Estimates, from a fitted model

# ML-estimated energy gap [eV]; ML-estimated indentation hardness [HV]; ML-estimated tensile modulus [GPa]; ML-estimated bulk modulus B [GPa]
K₂ZrF₂(SeO₃)₂ 4.77, 223, 49, 31.4
Al₀.₈₃Ga₀.₁₇As₀.₅₅₉Sb₀.₄₄₁ 1.54, 487, 90, 66
ZnO₀.₉₂S₀.₀₈ 2.98, 420, 110, 132
InSb₀.₀₂As₀.₉₈ 0.37, 381, 70, 58
Bi₂S₄AuBr 1.15, 96, 41, 37.0
Y₂FeTiO₆ 1.23, 934, 180, 162
Pb₀.₁Ge₀.₉Se 0.96, 129, 42, 34.4
AgBiSrSe₃ 0.90, 109, 53, 42.9
Sr₆Lu₂W₃O₁₈ 3.71, 737, 170, 132
Si0.99Ge0.01S2 3.65, 194, 27, 18.4
Dy₃AuO₆ (P1̄) 2.63, 880, 180, 157
Pb₀.₈₆Sr₀.₁₄Te 0.50, 57, 58, 41.1
ordered KIn₀.₅Ga₀.₅Se₂ 2.58, 125, 34, 23.4
CdSiSnW₃S₁₀ 1.51, 396, 70, 51
Si1.9Ge0.1Te3 1.63, 150, 24, 17.3
Nd6ZnSi1.96Sn0.04Se14 (P63) 2.02, 404, 72, 58
SrCO2.94Te0.06 5.54, 275, 71, 60
LiBi₂I₇ 1.66, 63, 18, 14.4
Ba₂YbPO₆ 4.02, 887, 160, 119
SrHf₀.₄Ti₀.₆O₃ 3.37, 1039, 260, 159
Cs₂Sb₄Zn₅ (Cmcm) 0.51, 192, 41, 29.8
Ni₃P₁.₈₅As₀.₁₅O₈ 4.61, 715, 160, 120
Sb₁.₅Cr₀.₅Te₃ 0.15, 99, 48, 35.2
GeSbBS₄ (P2₁) 2.29, 223, 35, 21.2